Estimates for ideal, clean interfaces

Task: estimate the estimated r²SCAN+rVV10 result for tetragonal Co$_2$B(101) covered by orthorhombic V$_3$B$_4$(001).
Answer: interface separation energy 4.82 J/m2

Q: What does estimated r²SCAN+rVV10 give for I4/mcm W5Si3(110) on Pmc21 ScAlN2(010) [wurtzite (10-10)] (remark: this method failed a lab check: work of separation)?
A: The interface separation energy is 2.74 J/m2.